TlGaS2 [P63/mmc] by ML-r2SCAN meta-GGA -> r2SCAN high-frequency relative permittivity 8.3
LiTi2MnInF12 [C2/c] by ML-HSE06 hybrid DFT -> clamped-ion dielectric permittivity ε(∞) 2.39
monoclinic Ba$_3$SnTe$_4$ [No. 12] by ML-r2SCAN and r2SCAN+rVV10 -> clamped-ion dielectric permittivity ε(∞) 7.28
W12Po2Te11S11 [P31m] by ML-r2SCAN meta-GGA -> r2SCAN high-frequency relative permittivity 13.2
monoclinic NaO$_{12}$P$_4$Pr [No. 4] by ML-r2SCAN meta-GGA -> clamped-ion dielectric permittivity ε(∞) 2.57
Ba3MnO4 [Amm2] by ML-PBE0 -> clamped-ion dielectric permittivity ε(∞) 3.89
hexagonal O$_6$PaRb$_2$Ta [No. 194] by ML-HSE06 hybrid DFT -> clamped-ion dielectric permittivity ε(∞) 3.74
trigonal S$_2$SiZn$_2$ [No. 156] by ML-r2SCAN and HSE06 -> clamped-ion dielectric permittivity ε(∞) 6.71
rhombohedral Ba$_3$MnS$_6$U [No. 167] by ML-r2SCAN meta-GGA -> r2SCAN high-frequency relative permittivity 5.98
orthorhombic BiO$_3$Sb$_3$ [No. 19] by ML-r2SCAN meta-GGA -> r2SCAN high-frequency relative permittivity 9.3
rhombohedral CsF$_6$Re [No. 148] by ML-r2SCAN and HSE06 -> clamped-ion dielectric permittivity ε(∞) 2.14
monoclinic MgO$_5$Ti$_2$ [No. 15] by ML-HSE06 hybrid DFT -> clamped-ion dielectric permittivity ε(∞) 4.70
orthorhombic B$_2$CdO$_4$ [No. 62] by ML-r2SCAN meta-GGA -> r2SCAN high-frequency relative permittivity 3.25
rhombohedral Cs$_2$O$_{12}$Te$_3$Ti [No. 166] by ML-r2SCAN meta-GGA -> clamped-ion dielectric permittivity ε(∞) 4.05
monoclinic Ag$_2$F$_{16}$Mn$_3$Sn$_3$ [No. 5] by ML-r2SCAN meta-GGA -> r2SCAN high-frequency relative permittivity 2.82
triclinic Ca$_6$Ge$_2$O$_{12}$Sn [No. 2] by ML-HSE06 hybrid DFT -> clamped-ion dielectric permittivity ε(∞) 3.28
orthorhombic NbO$_8$W$_2$Y [No. 64] by ML-HSE06 hybrid DFT -> clamped-ion dielectric permittivity ε(∞) 6.28
monoclinic Al$_3$MgN$_5$Si [No. 4] by ML-r2SCAN meta-GGA -> r2SCAN high-frequency relative permittivity 4.20
trigonal BaCd$_3$Hf$_3$O$_{12}$Zr [No. 147] by ML-r2SCAN meta-GGA -> r2SCAN high-frequency relative permittivity 4.54
tetragonal GeMg$_2$N$_4$Si [No. 82] by ML-r2SCAN meta-GGA -> clamped-ion dielectric permittivity ε(∞) 4.39
PbMg7Mo16O32 [I-42m] by ML-r2SCAN+U and HSE06 -> clamped-ion dielectric permittivity ε(∞) 5.04
monoclinic O$_8$Pb$_3$Sr$_2$ [No. 12] by ML-HSE06 hybrid DFT -> clamped-ion dielectric permittivity ε(∞) 3.92
Gd2CCl2 [P-3m1] by ML-HSE06 hybrid DFT -> clamped-ion dielectric permittivity ε(∞) 6.49
trigonal O$_3$PrSc [No. 164] by ML-HSE06 hybrid DFT -> clamped-ion dielectric permittivity ε(∞) 4.24
orthorhombic AsBa$_4$IrO$_{12}$Ru$_2$ [No. 45] by ML-r2SCAN meta-GGA -> clamped-ion dielectric permittivity ε(∞) 7.47
rhombohedral Al$_{12}$BaGa$_3$H$_{18}$Rb$_3$ [No. 146] by ML-HSE06 hybrid DFT -> clamped-ion dielectric permittivity ε(∞) 5.70
tetragonal FrO$_4$Re [No. 88] by ML-HSE06 hybrid DFT -> clamped-ion dielectric permittivity ε(∞) 2.56
monoclinic C$_2$HfN$_4$ [No. 15] by ML-r2SCAN meta-GGA -> r2SCAN high-frequency relative permittivity 4.38
La<sub>9</sub>PrY<sub>3</sub>Tl<sub>3</sub>S<sub>24</sub> [R-3] by ML-HSE06 hybrid DFT -> clamped-ion dielectric permittivity ε(∞) 6.33
orthorhombic Br$_2$O$_8$U [No. 43] by ML-HSE06 hybrid DFT -> clamped-ion dielectric permittivity ε(∞) 3.18
Sr2RhPaO6 [P21/c] by ML-r2SCAN+U and HSE06 -> clamped-ion dielectric permittivity ε(∞) 4.72
trigonal Ca$_{11}$Fe$_2$O$_{14}$ [No. 164] by ML-HSE06 hybrid DFT -> clamped-ion dielectric permittivity ε(∞) 3.55